Keep in mind that the ML-estimated linear thermal expansion coefficient of Si3P4 is 7.5 10⁻⁶/K. Keep in mind that the ML-estimated linear thermal expansion coefficient of Pd9Si0.16Sn1.84 (space group Pnma) is 14.0 10⁻⁶/K.